Estimated by a model fitted to DFT

At the ML-estimated r²SCAN+rVV10 level, hexagonal HfB2 (11-20) on a monoclinic ZnWO4 (110) substrate (remark: this method failed a lab check: work of separation) shows a work of separation of 3.01 J/m².
According to ML-estimated r²SCAN+rVV10, Pt(111) on N-ended TaN(0001) (tungsten carbide structure) (remark: this method has passed no lab check, and failed one on pairs that react) has a work of separation of 2.45 J/m².
According to ML-estimated r²SCAN+rVV10, cubic YMg (110) on a fcc Cu (100) substrate has a work of separation of 2.69 J/m².
According to ML-estimated r²SCAN+rVV10, fcc Rh (110) on an orthorhombic Sr3P4 (100) substrate (remark: this method failed a lab check: work of separation) has a work of separation of 3.63 J/m².
At the ML-estimated r²SCAN+rVV10 level, tetragonal KrF2 (112) on a β-TeO3 (11-20) substrate shows a work of separation of 0.73 J/m².
According to ML-estimated r²SCAN+rVV10, Pbcn W2C(010) on Pm-3m LaZn(100) has a work of separation of 3.7 J/m².
According to ML-estimated r²SCAN+rVV10, tetragonal Nb3Si (100) on a rock-salt NdSb (100) substrate has a work of separation of 2.05 J/m².
At the ML-estimated r²SCAN+rVV10 level, monoclinic TaSe3 (10-2) on an orthorhombic SrGd2O4 (001) substrate (remark: this method failed a lab check: work of separation) shows a work of separation of 0.91 J/m².
At the ML-estimated r²SCAN+rVV10 level, cubic TiRu (111) on a trigonal Ag2BaS2 (0001) substrate (remark: this method failed a lab check: work of separation) shows a work of separation of 2.65 J/m².
According to ML-estimated r²SCAN+rVV10, tetragonal K2UO4 (001) on a rock-salt TbN (100) substrate has a work of separation of 0.6 J/m².
According to ML-estimated r²SCAN+rVV10, orthorhombic Ni2Ge (101) on a hexagonal MgTe (10-10) substrate (remark: this method failed a lab check: work of separation) has a work of separation of 1.26 J/m².
At the ML-estimated r²SCAN+rVV10 level, cubic PbSe (111) on a rhombohedral RbLuO2 (10-14) substrate shows a work of separation of 0.65 J/m².
According to ML-estimated r²SCAN+rVV10, R-3m AgScO2(11-20) on P21/m V2O5(001) has a work of separation of 0.57 J/m².
At the ML-estimated r²SCAN+rVV10 level, Imm2 Cu2GeTe3(010) on R-3m SrNiF6(11-20) (remark: this method failed a lab check: work of separation) shows a work of separation of 0.59 J/m².
At the ML-estimated r²SCAN+rVV10 level, cubic SrO (100) on a monoclinic TiS3 (001) substrate shows a work of separation of 0.47 J/m².
At the ML-estimated r²SCAN+rVV10 level, hexagonal Mg (0001) on a rhombohedral Zr3O (0001) substrate shows a work of separation of 2.52 J/m².
At the ML-estimated r²SCAN+rVV10 level, P63/mmc Mg(0001) on Pm-3m LaCd(100) shows a work of separation of 1.43 J/m².
At the ML-estimated r²SCAN+rVV10 level, antifluorite Ir2P (110) on a tetragonal TaMoN (001) substrate shows a work of separation of 2.19 J/m².
According to ML-estimated r²SCAN+rVV10, Im-3m W(100) on P42/mnm SnO2(100) (remark: this method failed a lab check: work of separation) has a work of separation of 3.88 J/m².
According to ML-estimated r²SCAN+rVV10, bcc Na (110) on a rock-salt MgO (100) substrate (remark: this method failed a lab check: work of separation) has a work of separation of 0.2 J/m².
At the ML-estimated r²SCAN+rVV10 level, antifluorite K2S (110) on a tetragonal BiOF (001) substrate shows a work of separation of 0.44 J/m².
At the ML-estimated r²SCAN+rVV10 level, B20 PdGa (110) on an orthorhombic Pb3O4 (100) substrate (remark: this method failed a lab check: work of separation) shows a work of separation of 1.47 J/m².
At the ML-estimated r²SCAN+rVV10 level, P6/mmm TaB2(10-12) on P-6m2 MoP(10-10) shows a work of separation of 3.49 J/m².
According to ML-estimated r²SCAN+rVV10, the Ta (110)/ThO2 (110) interface (remark: this method failed a lab check: a work of adhesion's change between two substrates) has a work of separation of 1.6 J/m².